The following values are all machine-learning estimates of the named functional's results, rather than calculations or measurements. Some random noise has been added.

System: silicon containing the N_i defect attached to the dopant-decorated vacancy AsV (remark: all defects neutral); functional: surrogate HSE06; incremental interstitial binding energy: about 4.36 eV.
We report the surrogate r2SCAN work of separation (relaxed, with the impurity staying on whichever surface gives the lower energy) for the interface between Ce(111) and PtCoO2(11-20) (delafossite structure) containing 10.4 B atoms per square nanometre (remark: not checked against measurements) as about 3.86 J/m2.
System: a vacant site bordered by two Ga and one C in substitutional positions in Si (Fd-3m) (remark: all defects neutral); functional: surrogate HSE06; cumulative binding energy: 3.3 eV.
[surrogate r2SCAN] The work of separation (relaxed, with the impurity staying on whichever surface gives the lower energy) for the In(101)-on-FeB-type TiSi(001) interface carrying 12.7 C atoms per square nanometre (remark: not checked against measurements) is 0.52 J/m².
We report the surrogate r2SCAN relaxed adhesion energy (work per area to split the interface, minimized over which surface keeps the impurity) for the In(101)/wurtzite-type ZnO(11-20) interface after the addition of S at 1.33 monolayer coverage (remark: not checked against measurements) as 0.02 J/m2.
Entry for an extra Zr atom between lattice sites and one H atom in an interstitial position side by side in SiGe: surrogate HSE06 binding energy (drop in energy from two distant neutral defects to one neutral pair) = about 1.89 eV.
In surrogate r2SCAN, the interface segregation energy (referenced to the dopant inside the semiconductor, negative if the best interface site attracts it) associated with the P_Ge substitutional defect at the Rh (fcc)/Ge(110) interface (remark: an idealized interface) is -1.26 eV.
Property: relaxed work of separation (impurity left on the energetically preferred surface); system: the Cu(111)/M′-fergusonite-type YTaO4(010) stack with 4.7e14 C atoms per square centimetre between the layers (remark: not checked against measurements); surrogate r2SCAN value: 0.3 J/m².
Based on surrogate HSE06, the association energy (energy released on pairing, with all species neutral) for the Bi_O substitutional defect paired with one Sr atom in place of a host In atom at nearest-neighbour distance in In2O3 is estimated at about 1.11 eV.
Here the segregation energy per atom (most stable interface position minus a position inside the semiconductor) for the Pt_i defect at the interface between Ni (fcc) and Si(001) (remark: an idealized interface) is given by surrogate r2SCAN as about -2.5 eV.
Question: For Pd substituting for Hf with Mg on the Hf sublattice as its nearest neighbour in HfZrO4, what is the defect-pair binding energy (all species neutral, positive for attraction) in surrogate HSE06? Answer: 0.8 eV.
Question: For the In(101)/Mo-ended SrMoO3(001) (cubic perovskite structure) junction incorporating 3.8 Cl atoms per square nanometre (remark: this method has passed no lab check, and failed one on pairs that react), what is the relaxed work of separation in surrogate r2SCAN+rVV10? Answer: 0.9 J/m².
Next is Co at an interstitial site with Sc occupying one Ge site as its nearest neighbour in SiGe, where surrogate HSE06 puts the association energy (energy released on pairing, with all species neutral) at 2.18 eV.
For the binding energy (cost of moving the two defects far apart, all species neutral) for a complex of Mg substituting for B and the Al_i defect at nearest-neighbour separation in BN (F-43m), the surrogate HSE06 value is 6.21 eV.
The short answer is that the surrogate r2SCAN interfacial dopant segregation energy for interstitial Co at the Si(111) face beneath a layer of Zn (remark: an idealized interface) is -1.5 eV.
For a single H interstitial bound to the dopant-decorated vacancy Si3V in Ge (remark: all defects neutral), the stepwise interstitial binding energy at the surrogate HSE06 level of theory is 1.92 eV.
Surrogate r2SCAN puts the relaxed work of separation (impurity left on the energetically preferred surface) for the Ir(111)/O-ended PtCoO2(0001) (delafossite structure) interface after the addition of H at a dose of 8.3e14 cm^-2 (remark: not checked against measurements) at 0.5 J/m2.
